1. orthorhombic Ca$_{2}$Pd$_{2}$Ga in Immm: ML-DFT (PBEsol) enthalpy of formation -0.72 eV atom⁻¹
2. monoclinic CsSb$_{3}$Se$_{5}$ in P2$_{1}$/c: ML-r2SCAN+rVV10 static dielectric constant κ 28.6
3. single-layer GaSe/PtTe interface: ML-r2SCAN+rVV10 unrelaxed separation energy per unit area 0.28 J/m²
4. Li3AuZnGaAs3 in C2221, (010) surface: ML-DFT (r2SCAN) VBM depth below vacuum 3.99 eV
5. Ni3Fe(CrO4)4 in Pm: ML-hybrid DFT (HSE06) predicted E$_{gap}$ 0.88 eV
6. melt-quenched amorphous Sb$_{22}$Si$_{8}$Se$_{63}$Te$_{7}$: an ML model of a learned potential density 4.68 g/cc
7. cubic Ca$_{3}$AsCl$_{3}$ in Pm$\bar{3}$m, (1 1 0)-oriented surface: ML-DFT (r2SCAN) specific surface energy 0.58 J/m²
8. hexagonal Zr$_{4}$N$_{3}$H in P6$_{3}$/mmc, (0001)-oriented surface: ML-DFT (PBEsol) specific surface energy 1.71 J/m²
9. orthorhombic CdTi$_{6}$N$_{4}$ in Cmcm: ML-DFT (r2SCAN) bulk resistivity at room temperature 60 μΩ cm
10. triclinic C$_{14}$H$_{8}$Cl$_{2}$ in P$\bar{1}$: ML-r2SCAN+rVV10 effective mass of electrons 3.1 m_e
11. hexagonal Sc$_{5}$Co$_{2}$Ni$_{2}$MoPt$_{2}$ in P6$_{3}$/mmc: ML-DFT (r2SCAN) plasma frequency 2.24 eV
12. Li2O2 in R3m: ML-DFT (r2SCAN) hole effective mass 2.75 m_e